Values estimated by a neural network (not first-principles results)

monoclinic C26H30Cl4O9 (C2) | ML-HSE06 hybrid DFT | estimated bandgap 4.7 eV
U4Mo2O11 (P-1) | ML-HSE06 hybrid DFT | ε_inf 6.7
Al5O6(YO3) (Cmc21) | ML-B3LYP | ε_inf 2.8
orthorhombic CuYS2 (Pnma), Zr substituting for Y (ZrY), in the growth that favours it most | ML-r2SCAN with HSE06 band edges (remark: further charges may be stable) | defect formation energy at mid-gap 0.5 eV
non-crystalline Al–La–Si–O–N (24 at.% Al, 10.6 at.% La, 6.1 at.% Si, 49.8 at.% O and 9.5 at.% N) | ML-r2SCAN with HSE06's shift (remark: a learned potential made the glass; this method failed a lab check) | estimated band gap energy by the Tauc method 5.0 eV
Bi (R-3m), dilute Y solute | ML-r2SCAN+rVV10 | enthalpy of dissolution of the solute from its elemental form -0.8 eV
orthorhombic VTaO5 (Pnma) | ML-r2SCAN+rVV10 | G 46 GPa
Pt2Si(101)/SnNb2O6(100) interface | ML-r2SCAN+rVV10 (remark: this method failed a lab check) | work of separation W_sep 0.7 J/m²
monoclinic Ag3NiSc6 (P21/m) | ML-r2SCAN meta-GGA | estimated bandgap 0.0 eV
orthorhombic NbTmCa2O6 (Imm2) | ML-r2SCAN meta-GGA | CBM effective mass 1.7 m_0
trigonal SnMn2Tl3F9 (P-3m1) | ML-r2SCAN+U and HSE06 | static k value 37
Rh3Hf gate on Al2O3 | ML-r2SCAN meta-GGA (remark: a learned potential made the glass) | work of separation W_sep without relaxation 2.0 J/m²
Cd on AlSb(001) | ML-r2SCAN meta-GGA | interface energy E_int 0.5 J/m²
NaRuAlH6 (F-43m), (100) surface | ML-r2SCAN meta-GGA | ionization potential 4.8 eV
Tl(10-10)/1L ZrNCl junction | ML-r2SCAN+rVV10 | ideal work of separation (unrelaxed) 0.3 J/m²
Cu3PtZn2 (C2/m) | ML-r2SCAN meta-GGA | formation energy per atom -0.2 eV per atom
ZrSi gate on HfO2, with 4.5 interfacial O atoms per nm² | ML-r2SCAN meta-GGA (remark: a learned potential made the glass) | work of separation W_sep without relaxation 3.3 J/m²
cubic CoTcTi2(100) surface (Fm-3m) | ML-r2SCAN meta-GGA | surface energy σ 2.9 J/m²
La(111) bonded to FeB-type TiSi(110) | ML-r2SCAN+rVV10 (remark: this method failed a lab check) | work of separation W_sep 2.4 J/m²
amorphous Pt66Si24Al10 oxide | ML-r2SCAN with HSE06's shift (remark: a learned potential made the glass; this method failed a lab check) | estimated band gap energy by the Tauc method 3.9 eV
tetragonal Al3Fe2Mn (P4/mmm), neutral Mn monovacancy (VMn), Mn-rich | ML-r2SCAN meta-GGA | defect formation energy 1.3 eV
Sc6Co2Mg (Immm) | ML-r2SCAN meta-GGA | intraband plasma frequency 1.5 eV
monolayer ZrS2 on Mg(10-10) | ML-r2SCAN+rVV10 with HSE06 band edges (remark: this method failed a lab check) | Schottky barrier height for electrons 0.3 eV
Cu3Au(111)/1L GaSe junction | ML-r2SCAN+rVV10 | ideal work of separation (unrelaxed) 0.6 J/m²